Estimates, from a fitted model

# ML-estimated energy gap [eV]; ML-estimated modulus of compression [GPa]; ML-estimated characteristic Debye temperature [K]; ML-estimated mean atomic volume [Å³/atom]
Sr1.6Ba0.4Sb2O7 [No. 74]: 4.15, 150, 491, 13.73
Na0.9Li0.1CrGe2O6: 3.13, 110, 523, 11.39
BaGeS3: 3.06, 30, 227, 26.7
SmBiTeI4: 1.22, 17, 121, 40.8
Sr3BiCl3O3: 3.49, 41, 232, 21.7
CsV(CuS2)2: 1.49, 29, 232, 23.9
AgGa5S7.9Se0.1: 2.86, 48, 286, 21.6
Y4Sn(SO)4: 2.34, 100, 362, 17.69